Estimates, from a fitted model

Columns: ML-estimated elastic stiffness c_44 [GPa]; ML-estimated melting point [K]
bismuth lead sulfide (Bi3Pb5S10): 29.4 1085
P-3m1 Mg0.99Mn0.01O2H2: 21.9 1018
La-Cu-Rh compound LaCu7Rh: 42.4 1249
neodymium samarium oxide (Nd1.5Sm0.5O3): 58 2437
I4/mmm Ba2CoBr2O2: 19.5 1343
mercury palladium sulfide (HgPd3S4): 22.9 1178
lithium thulium iodide (LiTmI4): 7.4 910
barium sodium fluoride (BaNaF3): 28.7 1278
Pd-Ru compound Pd0.5Ru0.5 (Fm-3m): 127 1875
dysprosium oxide (DyO2): 80 2452